Estimates, from a fitted model

For each compound: ML-estimated optical refractive index; ML-estimated highest phonon frequency [cm⁻¹]; ML-estimated average atomic volume [Å³]; ML-estimated enthalpy of formation [eV/atom]; ML-estimated bulk modulus [gigapascals]
Ho3Si3O10I: 1.81, 1100, 14.6, -3.4, 125
SrSn2WO6: 2.21, 860, 17.2, -2.2, 29.7
RbCa2GeBr7: 1.82, 230, 34, -1.8, 14.6
Rb2PtBr6 [Fm-3m]: 2.06, 240, 32, -1.2, 13.8
NaAlSiH2O5: 1.54, 2500, 10.5, -2.5, 58
Mg0.16Mn0.84GeN2 [Pna21]: 2.35, 820, 12.1, -0.46, 158
K4Er2Ru2SnCl14: 1.75, 360, 27, -1.9, 19.3
Ba0.31Sr0.279Ca0.38Si0.031F2: 1.46, 430, 15.7, -4.2, 64
Tl2PtF6: 1.78, 570, 16.4, -1.8, 26.7
Sr2SiH2O5: 1.64, 2600, 12.5, -2.7, 66
Cs5Li2HoF10: 1.47, 470, 20, -3.3, 27.4
MgAs2HF13: 1.35, 1200, 12.7, -2.5, 14.5
MgSb: 4.10, 240, 27, -0.37, 42.1
Na3CuGePO7: 1.62, 1100, 12.3, -2.1, 62
Ca1.03Mn0.504Co0.336Mg0.115Fe0.015C2O6: 1.71, 1500, 11.0, -2.1, 97
Zn2Cu(PO4)2: 1.72, 1200, 11.6, -2.1, 77
KYBeO3 [C2/m]: 1.74, 890, 13.9, -3.1, 92
AlNb3H2S10: 2.74, 1400, 21, -0.9, 33.4
TiAs0.2P1.8O7: 1.81, 1300, 13.2, -2.6, 77
NaCr(SeO3)2: 1.84, 870, 13.5, -1.5, 43.2
FeHg2SbCl4: 2.24, 300, 27, -0.79, 23.9
GeTe1.2S0.8: 3.03, 370, 29, -0.23, 20.4
Ca3Cd2O5: 2.01, 470, 13.4, -2.5, 121
Nb0.74Ta0.26BO4: 2.27, 1100, 9.0, -2.9, 267
GaSi2HO6: 1.64, 2100, 10.7, -2.6, 65
I7Na2PdSSb: 2.58, 300, 36, -0.59, 13.8
TeH3Br5: 2.13, 1500, 25, -0.34, 10.2
Ca2NiAs2(H2O5)2: 1.71, 2000, 10.6, -1.8, 78
Zn0.9Ni0.1O: 2.00, 590, 11.7, -1.7, 145
Ca3F15Li3Y2: 1.44, 480, 12.0, -4.1, 75
Ca3MgC2O8: 1.66, 1500, 11.6, -2.8, 92
Pb0.5354Ca0.0166Cd0.273Sr0.175F2 [Fm-3m]: 1.66, 400, 15.8, -2.7, 66